ML estimates for real and hypothetical materials:

Crystal	Symmetry	Case	Functional	Remark	Result
amorphous 50.3TiO2·18.1Nb2O5·11Al2O3·20.6SiO2	-	-	ML-r2SCAN+rVV10	a learned potential made the glass	formation energy E_f -3.07 eV atom⁻¹
aluminum cadmium phosphide (Al7Cd3P9)	P-42_1c, #114	-	ML-r2SCAN	-	average linear thermal expansion coefficient at 300 K 4.6 ppm/K
YNbO4	C2/c	Y migration by the vacancy mechanism, charge: 3, path: the easiest	ML-HSE06 on a learned potential's paths	-	migration barrier 2.90 eV
lithium molybdenum telluride (Li4Mo9Te12)	P-3, #147	-	ML-r2SCAN	-	E_form -0.51 eV atom⁻¹
Hf2GeTe2	Pnma, #62	-	ML-r2SCAN+rVV10	-	bulk elastic modulus 54 GPa
MgBaP4F24	Pmm2, #25	-	ML-r2SCAN and r2SCAN+rVV10	-	static εr 4.06
Sn	Fd-3m, #227	dilute B solute	ML-r2SCAN	-	solution energy relative to the elemental solute 2.64 eV
Zn3Sb2P4	P2_1/c, #14	-	ML-r2SCAN+rVV10	-	E_form -0.16 eV atom⁻¹
Li3FeN2	P2	S on N's site	ML-r2SCAN+rVV10 with HSE06 band edges	further charges may be stable	(+1/0) charge transition level above the VBM 2.17 eV
amorphous 79.5SiO2·10.8B2O3·5.4Al2O3·4.2Y2O3	-	-	ML-r2SCAN+rVV10	a learned potential made the glass	elastic modulus 60 GPa
CsNiZr2C8	Pca21	-	ML-r2SCAN+U	-	E_form -0.21 eV atom⁻¹
Ba(110) on a rutile-type SnO2(100) substrate	-	-	ML-r2SCAN+rVV10	this method failed a lab check	work of separation 2.67 J/m2
a-Hf36Si17P47	-	-	ML-r2SCAN	a learned potential made the glass	density 8.14 g/cc
BeGeN2	Pna2_1, #33	-	ML-r2SCAN+rVV10	-	bulk elastic modulus 213 GPa
rhombohedral KErS2(10-11)/hexagonal MoTe2(0001) heterostructure	-	-	ML-r2SCAN+rVV10 with HSE06 band edges	4f levels left out	hole barrier from KErS2 into MoTe2 -0.57 eV
solid solution of platinum in titanium at a temperature of 650 K	-	-	ML-r2SCAN	-	Gibbs free energy of grain boundary segregation -0.42 eV
La9Sc3Al8Si4	P-3m1	(0001) surface	ML-RPBE	-	adsorption energy of OH calculated with the RPBE functional -1.77 eV
InCd3AsS3	P3m1, #156	-	ML-r2SCAN+rVV10	-	electron effective mass m* 0.115 m0
TiGaAcSrO6	F-43m, #216	-	ML-HSE06	-	static εr 40.8
zinc scandium gallium sulfide (ZnScGaS4)	I-4, #82	Sc_i defect	ML-r2SCAN with HSE06 band edges	further charges may be stable	(+1/0) charge transition level above the VBM 3.08 eV
LiCdBiWO6	P21/m	-	ML-r2SCAN	-	electronic contribution to the dielectric constant from r2SCAN 4.54
Ga3V8As3C2(103) surface	P-1, #2	-	ML-r2SCAN	-	work function Φ 4.33 eV
TiTa3C3	I4132	(100) surface	ML-r2SCAN	-	surface energy 2.20 J/m2
intermetallic LiLaPtSn	F-43m, #216	-	ML-r2SCAN	-	electron effective mass m* 0.64 m0
lithium lead uranium sulfide (Li3Pb2US6)	C2/c, #15	calculated at 300 K	ML-r2SCAN	-	κ_lat without phonon-isotope scattering 1.09 W/(m K)
lithium neptunium bromide (Li2NpBr6)	P2_1/c, #14	-	ML-HSE06	-	estimated E_gap 3.05 eV
La	P6/mmm, #191	v_La^{0} defect, lanthanum-rich environment	ML-r2SCAN	-	E_form 1.40 eV
hafnium tantalum nitride (Hf2TaN)	P6_3/mmc, #194	-	ML-r2SCAN	-	average linear thermal expansion coefficient at 300 K 6.1 ppm/K
α-Pt2Si	-	-	ML-LDA	-	bulk elastic modulus 249 GPa
YSb2S	Cmcm	-	ML-r2SCAN+rVV10, from the Fermi surface	-	average plasma frequency 5.76 eV
HfLiRbTeO6	R3, #146	-	ML-HSE06	-	estimated E_gap 4.52 eV
L12 ScRh3(110) deposited on hexagonal MoS2(0001)	-	-	ML-r2SCAN+rVV10	this method failed a lab check	work of separation 1.70 J/m2